ErGa2 on AlGaAs2(001) by ML-r²SCAN with HSE06 band edges (remark: this method failed a lab check; 4f levels left out) → n-type Schottky barrier height 0.7 eV
Bi2RuO5 (P1), (101) surface by ML-r2SCAN → work function 4.3 eV
GdMnInO5 (Pbam), (121) surface by ML-r²SCAN+U → E_surf 1.3 J m⁻²
Cd₂₃NiHf₄O₃₂ (Cmmm) by ML-r2SCAN → bulk modulus K 144 GPa
Ba₂SnTe₄ (Cmmm) by ML-HSE06 → estimated band gap 0.1 eV
hexagonal Hf₅Al₃N(10-10)/tetragonal ScVO₄(101) by ML-r²SCAN+rVV10 (remark: this method failed a lab check) → work per unit area to separate the interface into two free surfaces 1.9 J m⁻²
CuGaSe₂ (copper gallium diselenide) (I-42d), Sc_Cu center by ML-r²SCAN with HSE06 band edges (remark: further charges may be stable) → trap level E_t − E_v (+1/0) 1.3 eV
P4/nmm BaZrN2(001) on R3m GeTe(11-20), fit 2 by ML-r²SCAN+rVV10 with HSE06 band edges → VBM of BaZrN₂ relative to GeTe 0.1 eV
non-crystalline TeO₂-Al₂O₃ (molar ratio 67.5:32.5) by ML-r²SCAN+rVV10 (remark: a learned potential made the glass) → density 4.6 g/cc
ZnGa₂Se₄ (zinc gallium selenide) (I-4), (121) facet by ML-r2SCAN → E_surf 0.6 J m⁻²
Ta₂Cr₃B₄ (P2₁/c) by ML-r2SCAN → shear modulus μ 222 GPa
BaPtAg₂In₄ (Cmmm) by ML-r2SCAN → shear modulus μ 25 GPa
interface of ZnₓCd₁₋ₓSe (x = 0.125) with ZnₓMg₁₋ₓSe (x = 0.1875), (001) orientation, at the in-plane lattice constant of GaSb by ML-HSE06 + SOC (remark: this method failed a lab check) → VBM of Zn₀.₁₂₅Cd₀.₈₇₅Se relative to Zn₀.₁₈₇₅Mg₀.₈₁₂₅Se 0.5 eV
R-3m B(01-12) on I4/mmm K2HgO2(001) by ML-r²SCAN+rVV10 with HSE06 band edges → VBM of B relative to K₂HgO₂ 1.1 eV
LaZn₅ on a c-BN(001) substrate by ML-r²SCAN with HSE06 band edges (remark: this method failed a lab check) → n-type Schottky barrier height 3.3 eV
Sr3FeOsO6 (R-3c) by ML-r²SCAN+U → electron effective mass 8 m₀
ML ZrSe₂ supported on AuIn₂(111) by ML-r²SCAN+rVV10 with HSE06 band edges (remark: this method failed a lab check) → n-type Schottky barrier height 0.2 eV
ML Bi₂Te₃ supported on 1T-TaS₂ by ML-r²SCAN+rVV10 → energy per unit area to separate the interface into unrelaxed slabs 0.3 J m⁻²
Ca3YV4Fe3O15 (Cm), (111) surface by ML-r²SCAN+rVV10 → E_surf 1.6 J m⁻²
KAu₃Ga₄ (P4/mmm), (101) facet by ML-r2SCAN → ΔE_NH₃* (r2SCAN) -0.7 eV
Na₂Se (sodium selenide) (Fm-3m) by ML-r²SCAN+rVV10 → electron effective mass 0.26 m₀
ML BiOBr supported on Os(10-10) by ML-r²SCAN+rVV10 with HSE06 band edges (remark: this method failed a lab check) → n-type Schottky barrier height -0.4 eV
Co₂NbMoS₆ (P3m1) by ML-r²SCAN+rVV10 → ΔH_f -0.8 eV/atom
β-Al1.5In0.5O3/β-Al0.5In0.5GaO3 on β-AlIn0.25Ga0.75O3(−201) by an ML model of a dielectric-dependent hybrid + SOC (remark: this method failed a lab check) → CBM of β-Al₀.₅In₀.₅GaO₃ relative to β-Al₁.₅In₀.₅O₃ -0.9 eV
In0.5625Al0.4375As/GaAs0.125Sb0.875 on InP(110) by ML-HSE06 + SOC (remark: this method failed a lab check) → VBM of In₀.₅₆₂₅Al₀.₄₃₇₅As relative to GaAs₀.₁₂₅Sb₀.₈₇₅ -1.0 eV
GdSi (gadolinium monosilicide) (Pnma) by ML-r2SCAN → shear modulus μ 63 GPa
Ag₂O (silver oxide) (Pn-3m), temp. 300 K by ML-r2SCAN → lattice thermal conductivity without isotope scattering 2.1 W/(m K)
amorphous Se72Sb28 oxide by ML-r²SCAN with HSE06's shift (remark: a learned potential made the glass; this method failed a lab check) → estimated optical band gap E_g from the Tauc plot 4.0 eV
Sc₂Ir₅Zn₅ (Pmmm) by ML-r2SCAN → ΔH_f -0.5 eV/atom
NaNO₃ (sodium nitrate) (P4₃32) by ML-r²SCAN+rVV10 → electron effective mass 6 m₀
AgGe₄Te₄Se (P6₃mc) by ML-r²SCAN+rVV10 → plasma energy ħω_p 2.3 eV
Na₃Yb₂TaSe₈ (P-43m), Br_Se center by ML-HSE06 (remark: further charges may be stable) → trap level E_t − E_v (+1/0) 0.9 eV